Estimates, from a fitted model

Columns: ML-estimated elastic stiffness c_13 [GPa]; ML-estimated enthalpy of formation [eV/atom]; ML-estimated highest optical phonon frequency [wavenumbers]; ML-estimated bulk modulus [gigapascals]; ML-estimated modulus of elasticity [GPa]
FeGeMgPO$_{7}$: 81 -2.34 1143 108 145
Mg4Rh5: 93 -0.43 305 133 159
S$_{0.9}$Se$_{0.1}$: 10.2 -0.02 493 10.0 16.7
SiSO4: 14.9 -2.08 1190 26.1 59
Zr$_{0.94}$Ce$_{0.06}$O$_{2}$: 74 -3.80 727 169 218
Al$_{0.87}$Sc$_{0.13}$N: 114 -1.68 821 187 266
BaPb(CO3)2: 43.3 -1.97 1471 52 60
Co3Ge (P63/mmc): 100 -0.13 277 190 181
Nb$_{2}$Zn$_{6}$Si$_{3}$Bi$_{2}$O$_{20}$: 83 -2.29 1031 110 122
FeS$_{4}$As: 25.9 -0.30 463 34.7 60
Ho$_{3}$Co$_{29}$Si$_{4}$B$_{10}$: 125 -0.41 623 207 250
Li$_{2.95}$NTi$_{0.05}$: 7.9 -0.46 689 48.1 82
SnIn$_{2}$Te$_{4}$: 12.4 -0.36 158 25.8 38.2
F$_{2}$: 2.73 -0.22 1108 4.01 8.9